formula	space group	method	ion-clamped dielectric constant
Na2CoS2 (sodium cobalt sulfide)	Ibam	ML-r2SCAN and HSE06	4.20
Sc2Si2O7	Pbcn	ML-r²SCAN	3.35
SrCaAg2P2 (strontium calcium silver phosphide)	P-3m1	ML-HSE	10.5
SiO(SO3)	P21/c	ML-HSE	2.42
Cs-Ag-Sn compound Cs3AgSn4	I41/a	ML-HSE	8.6
Ga2IrSbO8	Cmmm	ML-HSE	5.39
Ag2MgGeO4	I-4	ML-r²SCAN	4.10
Nb2O5 (niobium oxide)	C2/m	ML-r²SCAN	4.75
BaYO(BO3)	Pmma	ML-r2SCAN and HSE06	3.24
RbK2GdCr2O8	C2	ML-HSE	3.24
RaFeN3	P-1	ML-HSE	8.1
Rb3(SiO3)F	R-3c	ML-r²SCAN	2.35